ML-r2SCAN with HSE06's shift predicts that silicon zirconium oxynitride glass (Zr/(Si+Zr) = 0.15, N/(N+O) = 0.67) (remark: a learned potential made the glass; this method failed a lab check) has a predicted Tauc gap of 3.64 eV. ML-r2SCAN with HSE06's shift gives Ti0.71W0.17Si0.12O2.17 glass (remark: a learned potential made the glass; this method failed a lab check) a predicted Tauc gap of 4.05 eV. ML-r2SCAN with HSE06's shift gives amorphous Si48Ta40B12 oxide (remark: a learned potential made the glass; this method failed a lab check) a predicted Tauc gap of 5.15 eV. ML-r2SCAN with HSE06's shift predicts that Sb0.42As0.34Se0.24 glass (remark: a learned potential made the glass; this method failed a lab check) has a predicted Tauc gap of 0.49 eV. ML-r2SCAN with HSE06's shift gives amorphous Zr44Ge27Te29 (remark: a learned potential made the glass; this method failed a lab check) a predicted Tauc gap of 1.89 eV. ML-r2SCAN with HSE06's shift gives Ti0.42Al0.32Ta0.26O1.97 glass (remark: a learned potential made the glass; this method failed a lab check) a predicted Tauc gap of 4.27 eV. ML-r2SCAN with HSE06's shift predicts that amorphous Al48Ti34Ta18 oxide (remark: a learned potential made the glass; this method failed a lab check) has a predicted Tauc gap of 4.30 eV. ML-r2SCAN with HSE06's shift predicts that amorphous Zr62La20Al13Co5 oxynitride with 15% N (remark: a learned potential made the glass; this method failed a lab check) has a predicted Tauc gap of 3.84 eV. ML-r2SCAN with HSE06's shift gives hafnium aluminum scandium oxynitride glass (Al/(Hf+Al+Sc) = 0.24, Sc/(Hf+Al+Sc) = 0.19, N/(N+O) = 0.29) (remark: a learned potential made the glass; this method failed a lab check) a predicted Tauc gap of 3.83 eV. ML-r2SCAN with HSE06's shift predicts that amorphous Si70Mg13B12Zr5 oxynitride with 16% N (remark: a learned potential made the glass; this method failed a lab check) has a predicted Tauc gap of 5.14 eV. ML-r2SCAN with HSE06's shift gives Te0.56Ge0.35Sb0.09 glass (remark: a learned potential made the glass; this method failed a lab check) a predicted Tauc gap of 0.44 eV. ML-r2SCAN with HSE06's shift gives hafnium lithium oxynitride glass (Li/(Hf+Li) = 0.48, N/(N+O) = 0.65) (remark: a learned potential made the glass; this method failed a lab check) a predicted Tauc gap of 3.24 eV. ML-r2SCAN with HSE06's shift gives Te0.63Hf0.37 glass (remark: a learned potential made the glass; this method failed a lab check) a predicted Tauc gap of 1.65 eV. ML-r2SCAN with HSE06's shift gives amorphous Zr62Y21Si17 oxide (remark: a learned potential made the glass; this method failed a lab check) a predicted Tauc gap of 5.31 eV. ML-r2SCAN with HSE06's shift predicts that Hf0.77Si0.2Al0.03O1.98 glass (remark: a learned potential made the glass; this method failed a lab check) has a predicted Tauc gap of 5.66 eV. ML-r2SCAN with HSE06's shift predicts that Ti0.4As0.27Te0.2Se0.13 glass (remark: a learned potential made the glass; this method failed a lab check) has a predicted Tauc gap of 1.71 eV. ML-r2SCAN with HSE06's shift gives Si0.9Y0.1O1.95 glass (remark: a learned potential made the glass; this method failed a lab check) a predicted Tauc gap of 6.83 eV. ML-r2SCAN with HSE06's shift gives amorphous In49Al26Y25 oxide (remark: a learned potential made the glass; this method failed a lab check) a predicted Tauc gap of 3.24 eV. ML-r2SCAN with HSE06's shift gives amorphous Si56Al33Sr11 oxide (remark: a learned potential made the glass; this method failed a lab check) a predicted Tauc gap of 6.53 eV. ML-r2SCAN with HSE06's shift predicts that amorphous Si18In65Nb17 (remark: a learned potential made the glass; this method failed a lab check) has a predicted Tauc gap of 1.51 eV. ML-r2SCAN with HSE06's shift gives Hf0.42Ge0.25Al0.2Lu0.13O1.84 glass (remark: a learned potential made the glass; this method failed a lab check) a predicted Tauc gap of 5.28 eV. ML-r2SCAN with HSE06's shift predicts that Se0.36P0.25Te0.2Si0.19 glass (remark: a learned potential made the glass; this method failed a lab check) has a predicted Tauc gap of 1.34 eV. ML-r2SCAN with HSE06's shift predicts that Sr0.38Zr0.24Al0.24Ti0.14O1.5 glass (remark: a learned potential made the glass; this method failed a lab check) has a predicted Tauc gap of 4.85 eV. ML-r2SCAN with HSE06's shift gives La0.57Si0.43O1.71 glass (remark: a learned potential made the glass; this method failed a lab check) a predicted Tauc gap of 6.04 eV.